Surrogate-model predictions

Within ML-DFT-HSE06, the complex formed by the chromium interstitial and the iron interstitial in orthorhombic HfO2 [Pca2_1, No. 29] is found to have a binding energy (positive if they attract) (Cr_i(-2) + Fe_i(0) → Cr_i–Fe_i(-2)) of 0.71 eV.